Estimates, from a fitted model

Columns: ML-estimated fundamental band gap [electronvolts]; ML-estimated melting point [K]
Rb2Ni0.4C2Rh0.6: 1.98 1046
Ni3O18Te6Tl2: 3.05 1155
Tl2FeTe4Ge: 0.60 846
Al0.1In0.9As (aluminum indium arsenide): 0.62 1175
GeTe0.85Se0.15: 0.63 858
Pt0.85Sn0.15O2: 1.58 1546
Gd4Sc3Ag3O12: 3.82 1941
H4O4P2Zn: 6.04 557